# Learned estimates of DFT results for materials that may not exist (not simulated directly)

compound & symmetry & system & method & result \\
\hline
Sr3ThCu9Sn & R3m & (10-17) surface & ML-LDA & surface energy per unit area 1.05 J m-2 \\
Sc$_{2}$Mg$_{2}$Hf (110) surface & I4/mmm & - & ML-RPBE & adsorption energy of atomic nitrogen at the GGA-RPBE level -2.63 eV \\